# Values estimated by a neural network for real and hypothetical materials (not calculations)

| compound | space group | method | imaginary part of the dielectric constant due to interband transitions at 2 eV |
|---|---|---|---|
| Ti6Hf5Pt | Immm | ML-r²SCAN | 19.7 |
| Ta3NbCu16Pt4 | P-62m | ML-r²SCAN | 25.4 |
| Al2Pd3Au | Cmmm | ML-r²SCAN | 11.6 |
| YAu12Ge6 | R-3m | ML-r²SCAN | 22.1 |
| TbEr15B4N9 | P63/mcm | ML-r²SCAN | 8.7 |
| Fe2Al2Ga | Pmmn | ML-r²SCAN | 19.1 |
| In5SnMg | P4/mmm | ML-r²SCAN | 18.7 |
| AgGeSSe4 | Imma | ML-r²SCAN+rVV10 | 7.3 |
| Ca2CoSi | Fm-3m | ML-r²SCAN | 12.4 |
| HfRh5Ge7 | Imm2 | ML-r²SCAN | 20.4 |
| Au3Zn (R2) | - | ML-r²SCAN | 11.3 |
| Li4BAs3Ir4 | P2/m | ML-r²SCAN | 13.9 |